# ML estimates (not first-principles results)

With ML-DFT-HSE06, we obtain for Sr2La2TeWO11 (space group P21/c) (remark: without LO-TO splitting) a highest zone-center phonon of 815 cm-1.
With an ML model of a dielectric-dependent hybrid with spin–orbit coupling, we obtain for the junction between BiGaO₃ and KNbO₃ on a (001) LaGaO₃ substrate (remark: this method failed a lab check) a hole barrier from the first layer into the second of 0.83 eV.
With ML-DFT-r2SCAN, we obtain for RbTl(SO3)Cl2 (space group I-4) a hole mass of 2.21 m_e.
Calculations on amorphous Si74Y26 oxynitride with 9% N with ML-DFT-r2SCAN (remark: a learned potential made the glass) yield a predicted gap with tail states of 4.08 eV.
Calculations on Mo (110) on a NaCl (110) (rock salt structure) substrate with ML-r2SCAN+rVV10 with HSE06 band edges yield an electron barrier of 1.84 eV.
Calculations on Sr₂LaWO₆ (space group C2/m) with ML-r2SCAN+U yield an electron effective mass of 1.10 m_e.
With ML-DFT-r2SCAN, we obtain for the amorphous ZrO₂/crystalline Nb₃ZrN₄ interface (remark: a learned potential made the glass; this method failed a lab check) an effective work function of 3.58 eV.
With ML-DFT-r2SCAN, we obtain for GaTi₂Au (space group R3̄m) a plasma frequency of 3.69 eV.
Calculations on Mo₃B (space group Cmcm) with ML-r2SCAN, quasi-harmonic to first order yield a mean linear thermal expansion at 300 K by r2SCAN of 5.8 10⁻⁶/K.
With ML-r2SCAN, from the Fermi surface, we obtain for BaSrNbZnO₆ (space group F4̄3m) a mean plasma frequency of 2.22 eV.
Calculations on the junction between LaₓBi₁₋ₓInO₃ (x = 0.5) and La₀.₅Bi₀.₅Al₀.₂₅Sc₀.₇₅O₃ on a (001) NdGaO₃ substrate with an ML model of a dielectric-dependent hybrid with spin–orbit coupling (remark: this method failed a lab check) yield a hole barrier from the first layer into the second of 0.04 eV.
Calculations on amorphous Ta88Si8Co4 with ML-DFT-r2SCAN (remark: a learned potential made the glass; the modulus is about 15% above a fully relaxed glass's) yield a Young's modulus of 154 GPa.
Calculations on Na₃LiPd₂N₈ (space group Pm) with ML-DFT-HSE06 yield a predicted band gap of 1.45 eV.
Calculations on the (321) surface plane of aluminate sodalite Sr₄Al₆O₁₂S with ML-DFT-r2SCAN yield an ionization potential of 3.96 eV.
With ML-DFT-r2SCAN, we obtain for Zn₄MgSe₄S (space group Imm2) (at 300 K) an isotopically pure lattice thermal conductivity of 13.6 W/(m K).
With ML-r2SCAN+U, we obtain for Li₂CrUF₈ (space group I4̄) a formation energy of -3.46 eV/atom.
With ML-r2SCAN+rVV10, we obtain for a CaTi₂O₄ (001)/HfS₂ (0001) junction (remark: this method failed a lab check) a work of separation of 1.22 J/m².
With ML-r2SCAN+U, we obtain for Ba₃CrSb₂O₉ (space group P2₁/c) a predicted band gap of 0.56 eV.
With ML-r2SCAN+rVV10 with HSE06 band edges, we obtain for monolayer WSe2 on TaC(100) (remark: this method failed a lab check) an electron barrier of 0.33 eV.
With ML-r2SCAN+rVV10 with HSE06 band edges, we obtain for Ir (111) on a Hf-terminated SrHfO₃ (010) (orthorhombic perovskite structure) substrate an electron barrier of 3.07 eV.
With ML-r2SCAN on a learned potential's paths, we obtain for migration of the Sn interstitial in Rb₅SnP₃ (space group Pnma) (ion charge: 2, path: the easiest) a migration barrier of 0.55 eV.
Calculations on Ti20Al3Bi9N4 (space group R-3m) with ML-DFT-r2SCAN yield a shear modulus of 53 GPa.
Calculations on (B₂O₃)₀.₅₂(La₂O₃)₀.₂₉(Al₂O₃)₀.₁₉ glass with ML-r2SCAN with HSE06's shift (remark: a learned potential made the glass; this method failed a lab check) yield a predicted Tauc gap of 6.49 eV.
Calculations on the (102) surface plane of Ca₃Pd (space group P2₁/c) with ML-DFT-r2SCAN yield an adsorption energy of S by r2SCAN of -3.26 eV.